Estimated by a model fitted to DFT

## cubic magnesium sulfide (100)/orthorhombic indium vanadate (001) stack
ML-estimated r2SCAN+rVV10 results
interface separation energy: 1 J/m2

## monoclinic tantalum diarsenide (101̄)/hexagonal titanium(0001) stack
ML-estimated r2SCAN+rVV10 results
interface separation energy: 3.9 J/m2

## chalcopyrite magnesium germanium arsenide (110)/rhombohedral RbTmO₂(101̄1) stack
ML-estimated r2SCAN+rVV10 results
interface separation energy: 0.7 J/m2

## hexagonal Ti₂GaC(0001)/rhombohedral nickel chloride (0001) stack
ML-estimated r2SCAN+rVV10 results
remark: this method failed a lab check: work of separation
interface separation energy: 0.6 J/m2

## Y(0001) on PdCoO2(01−12) (delafossite structure)
ML-estimated r2SCAN+rVV10 results
remark: this method has passed no lab check, and failed one on pairs that react
work of interfacial separation per unit area: 3.9 J/m2

## P42/mnm MoO2(100) on Pm-3n Nb3Au(110)
ML-estimated r2SCAN+rVV10 results
interface separation energy: 3.7 J/m2

## P63/mcm Sc5Si3(10-10) on Cmcm YSi(001)
ML-estimated r2SCAN+rVV10 results
interface separation energy: 2.1 J/m2

## thallium(0001) bonded to tantalum pentoxide (110)
ML-estimated r2SCAN+rVV10 results
remark: this method failed a lab check: a work of adhesion's change between two substrates
work of interfacial separation per unit area: 0.7 J/m2